Neural-network predictions (not simulated directly)

At the ML-r²SCAN level, the neutral Ag vacancy in AgZn2InS4 (Pmn2_1) (silver chemical potential at its upper limit) shows a formation energy without structural relaxation of 1.6 eV.
At the ML-r²SCAN level, the neutral Hf vacancy in Hf4Ru7As6 (Im-3m) (hafnium chemical potential at its upper limit) shows a formation energy without structural relaxation of 3.6 eV.
At the ML-r²SCAN level, the neutral Ta vacancy in Bi3TaO7 (P-1) (tantalum chemical potential at its upper limit) shows a formation energy without structural relaxation of 20 eV.
According to ML-r²SCAN, a neutral Sr vacancy in SrCN2 (R-3m) (Sr-rich) has a formation energy without structural relaxation of 9 eV.
At the ML-r²SCAN level, a neutral O vacancy in Y2O3 (Ia-3) (O-rich) shows a formation energy without structural relaxation of 7 eV.
According to ML-r²SCAN, the neutral B vacancy in Ra3B6O11F2 (P2_1) (boron chemical potential at its upper limit) has a formation energy without structural relaxation of 11 eV.
At the ML-r²SCAN level, a neutral Sc vacancy in ScZr6Co2 (Immm) (Sc-rich) shows a formation energy without structural relaxation of 2.4 eV.
At the ML-r²SCAN level, a neutral O vacancy in Cs2SrLa2Fe2O8 (P42/m) (O-rich) shows a formation energy without structural relaxation of 5.0 eV.